Pt4Cu3Co4Al3Sc9 in Pmmm by ML-r2SCAN meta-GGA → plasma frequency ωp 2.6 eV
Au3Pt3Ni10In12Y14 in P-6 by ML-r2SCAN meta-GGA → plasma frequency ωp 2.5 eV
YbMg2Ge2 in I4/mmm by ML-r2SCAN meta-GGA → plasma frequency ωp 2.9 eV
intermetallic ScCrRu4Ga2 in P4/mmm by ML-r2SCAN meta-GGA → plasma frequency ωp 3.1 eV
intermetallic Hf2ZrNi in P4/mmm by ML-r2SCAN meta-GGA → plasma frequency ωp 4.0 eV
CaRh2Ga3 in Cmcm by ML-r2SCAN meta-GGA → plasma frequency ωp 3.9 eV
intermetallic Pd8Ni2Al in C2/m by ML-r2SCAN meta-GGA → plasma frequency ωp 4.0 eV
Ba6HfTi2SbPt2 in Pc by ML-r2SCAN meta-GGA → plasma frequency ωp 1.2 eV
Au2InTe in P21/m by ML-r2SCAN+rVV10 → plasma frequency ωp 4.9 eV
intermetallic CaPd3Sn2 in P6/mmm by ML-r2SCAN meta-GGA → plasma frequency ωp 5.0 eV
copper nickel selenide (CuNiSe2) in Pc by ML-r2SCAN meta-GGA → plasma frequency ωp 2.8 eV
ordered Al0.75In0.25 in Cmcm by ML-r2SCAN meta-GGA → plasma frequency ωp 8.9 eV